Machine-learning estimates, not calculations

Task: estimate the estimated HSE06 result for interstitial Pd atoms carrying total charge +1 in Si3N4 (β-phase).
Answer: diffusion barrier 0.18 eV

Task: estimate the ML-r2SCAN result for Cr_i carrying total charge 0 in Si2N2O (Cmc21) (orthorhombic).
Answer: migration barrier 0.45 eV

Task: estimate the estimated r2SCAN result for Ba(i), q = +2 in Al2O3 (corundum).
Answer: migration energy 3.37 eV

Task: estimate the ML-predicted r2SCAN result for the Ru interstitial in charge state +4 in BAs (zinc-blende).
Answer: migration barrier 2.89 eV

Task: estimate the surrogate HSE06 result for migration of interstitial beryllium in Cu2O (Pn-3m) (cuprite, charge +2).
Answer: kinetic barrier to long-range diffusion 0.61 eV

Q: What does ML-predicted r2SCAN give for diffusing Re interstitials, q = +2 in ZnTe (zinc-blende)?
A: The long-range migration barrier is 1.15 eV.

Task: estimate the surrogate r2SCAN result for Mo in interstitial configuration [+1] in AlN (wurtzite).
Answer: migration barrier 1.75 eV

Q: What does ML-r2SCAN give for the -1 state of diffusing Au interstitials in GaP (zinc-blende)?
A: The kinetic barrier to long-range diffusion is 0.73 eV.

Q: What does ML-estimated r2SCAN give for interstitial Mo atoms, q = +3 in HfSiO4 (zircon-type)?
A: The migration barrier is 1.26 eV.

Task: estimate the ML-predicted r2SCAN result for the interstitial B atom with charge -1 in GaSb (zinc-blende).
Answer: activation energy for migration 0.72 eV

Task: estimate the surrogate HSE06 result for mobile interstitial Pt in the +2 charge state in CdTe (zinc-blende).
Answer: migration enthalpy 0.83 eV

Q: What does ML-predicted r2SCAN give for the Zr_Si-V_Si pair in the -1 charge state in 3C-SiC?
A: The migration enthalpy is 4.15 eV.

Q: What does surrogate r2SCAN give for F on O moving with a neighbouring V_O, q = +1 in TiO2 (I41/amd) (anatase)?
A: The kinetic barrier to long-range diffusion is 2.29 eV.

Task: estimate the surrogate r2SCAN result for interstitial Si atoms with charge +2 in diamond.
Answer: migration barrier 2.06 eV

Task: estimate the ML-r2SCAN result for the -2 state of Sb_Si–V_Si pair in silicon.
Answer: long-range migration barrier 1.32 eV

Q: What does ML-estimated HSE06 give for substitutional Se on the O sublattice diffusing with a O vacancy, q = -2 in HfO2 (monoclinic)?
A: The activation energy for migration is 3.53 eV.